Rough figures, taken from calculations and perturbed at random

With approximate hybrid DFT (HSE06), we obtain for lutetium at the hafnium position next to zirconium at the hafnium position in monoclinic HfO2 a pair binding energy (Lu_Hf⁰ + Zr_Hf⁰ -> (Lu_Hf-Zr_Hf)⁰, positive = bound) of 0.06 eV.
Calculations on beryllium at the silicon position next to interstitial oxygen in 4H-SiC with approximate hybrid DFT (HSE06) (remark: Be_Si–O_i can rearrange into a lower defect) yield a pair binding energy (Be_Si⁻² + O_i⁰ -> (Be_Si-O_i)⁻², positive = bound) of 0.72 eV.
With approximate hybrid DFT (HSE06), we obtain for Cl on O's site next to Mg on Zr's site in monoclinic ZrO2 in P21/c a pair binding energy (Fermi level in the middle of the gap, positive = bound) of 1.42 eV.
Calculations on lanthanum at the aluminum position next to silicon at the aluminum position in corundum (Al2O3) with approximate hybrid DFT (HSE06) yield a pair binding energy (La_Al⁰ + Si_Al⁺¹ -> (La_Al-Si_Al)⁺¹, positive = bound) of 0.25 eV.
Calculations on fluorine at the nitrogen position next to iron at the gallium position in hexagonal GaN with approximate hybrid DFT (HSE06) yield a pair binding energy (neutral defects, positive = bound) of 0.73 eV.
Calculations on tungsten at the hafnium position next to yttrium at the hafnium position in monoclinic HfZrO4 in No. 7 (ordered alloy phase) with approximate hybrid DFT (HSE06) (remark: some electrons of W_Hf–Y_Hf(-4) may be the host's own; some electrons of W_Hf–Y_Hf(-5) may be the host's own; W_Hf–Y_Hf(-5) may not be converged) yield a transition level ε(-5/-4) measured from the VBM of 5.21 eV.
Calculations on scandium at the aluminum position next to a missing nitrogen atom in wurtzite AlN in No. 186 with approximate hybrid DFT (HSE06) yield a transition level ε(+1/+2) measured from the VBM of 1.58 eV.
Calculations on As on Si's site next to interstitial O in alpha-quartz SiO2 in P3221 with approximate hybrid DFT (HSE06) (remark: the host may rearrange around As_Si–O_i(-3); As_Si–O_i(-3) may not be converged) yield a pair binding energy (As_Si⁻¹ + O_i⁻² -> (As_Si-O_i)⁻³, positive = bound) of -0.64 eV.